Estimates for ideal, clean interfaces

Crystal, Method, Remark, Work of separation [J/m²]
film of NiAl(110) [Pm3̄m] on Rb₂O(110) [Fm3̄m], ML-estimated r2SCAN+rVV10, this method failed a lab check: work of separation, 1.45
R3m GeTe(11-20) on R-3m CdCN2(01-12), ML-estimated r2SCAN+rVV10, -, 0.45
Ce(111) deposited on Mg-terminated MgB₂(0001) (aluminium diboride type), ML-estimated r2SCAN+rVV10, "this method has passed no lab check, and failed one on pairs that react", 2.01
Sr(001) deposited on PdSi(011) (MnP type), ML-estimated r2SCAN+rVV10, "this method has passed no lab check, and failed one on pairs that react", 2.12
P42/mnm V8N(100) on Fm-3m HoAs(100), ML-estimated r2SCAN+rVV10, -, 2.87
film of Mo(110) [Im3̄m] on MgAs₄(100) [P4₁2₁2], ML-estimated r2SCAN+rVV10, this method failed a lab check: work of separation, 2.75
film of YAg(111) [Pm3̄m] on ErMg(100) [Pm3̄m], ML-estimated r2SCAN+rVV10, -, 2.23
film of LaPb₃(110) [Pm3̄m] on Ti₃Ge(110) [I4̄], ML-estimated r2SCAN+rVV10, -, 1.98
Au(111) on MoB2(01−12) (rhombohedral MoB2 structure), ML-estimated r2SCAN+rVV10, "this method has passed no lab check, and failed one on pairs that react", 2.83
P63/mmc Be(0001) on P63/mmc Ti2AlN(0001), ML-estimated r2SCAN+rVV10, -, 4.61
R-3c Zr3O(0001) on I-42d CuAlSe2(103), ML-estimated r2SCAN+rVV10, this method failed a lab check: work of separation, 2.66
Pm-3n Mo3Ga(111) on P-3m1 MgI2(0001), ML-estimated r2SCAN+rVV10, this method failed a lab check: work of separation, 0.78
P4/mbm V3B2(100) on Cmcm HfSi2(021), ML-estimated r2SCAN+rVV10, -, 4.16
film of Cu₂CdSiTe₄(001) [I4̄2m] on LaOCl(001) [P4/nmm], ML-estimated r2SCAN+rVV10, -, 0.21
Zr(0001) on ZnO(10−10) (wurtzite structure), ML-estimated r2SCAN+rVV10, this method failed a lab check: a work of adhesion's change between two substrates, 2.81
CuAu(101) on Mo-ended SrMoO3(001) (cubic perovskite structure), ML-estimated r2SCAN+rVV10, "this method has passed no lab check, and failed one on pairs that react", 1.67